Surrogate-model predictions

h-BN (space group P63/mmc, No. 194), (Fe_{B}–O_{N}) defect complex
functional: ML-predicted HSE06 hybrid DFT
binding energy E_b (energy cost of separating the pair) for Fe_{B}^1- + O_{N}^1+ → (Fe_{B}-O_{N})^0: 2.87 eV

c-Si, (P_{Si}–Fe_{i}) defect complex
functional: ML-estimated HSE06 hybrid DFT
remark: shallow levels aren't counted
(2+/1+) CTL above the VBM: 0.28 eV

zinc-blende ZnTe (space group F-43m, No. 216), V_{Zn}-mediated Fe_{Zn} diffusion, q = -1
functional: surrogate r2SCAN meta-GGA
migration barrier: 1.35 eV

ferroelectric orthorhombic HfO2, (B_{Hf}–Lu_{Hf}) defect complex
functional: estimated HSE06 hybrid DFT
remark: shallow levels aren't counted
(0/2-) CTL above the VBM: 1.42 eV

4H-SiC, (Br_{Si}–La_{C}) defect complex
functional: ML-estimated HSE06 hybrid DFT
binding energy E_b (energy cost of separating the pair) for Br_{Si}^1+ + La_{C}^0 → (Br_{Si}-La_{C})^1+: 2.19 eV

ordered Hf0.5Zr0.5O2 (space group Pc, No. 7), (Al_{Zr}–Mg_{Zr}) defect complex, modeled as an ordered alloy
functional: ML-HSE06 hybrid DFT
binding energy E_b (energy cost of separating the pair) for neutral defects: 1.42 eV

zinc-blende InP, (Cr_{i}–H_{i}) defect complex
functional: ML-estimated HSE06 hybrid DFT
remark: shallow levels aren't counted
(1+/0) CTL above the VBM: 1.28 eV

ceria (CeO2) (space group Fm-3m), Cl on O's site next to interstitial Ce
functional: ML-predicted HSE06 hybrid DFT
binding energy E_b (energy cost of separating the pair) for neutral defects: 0.14 eV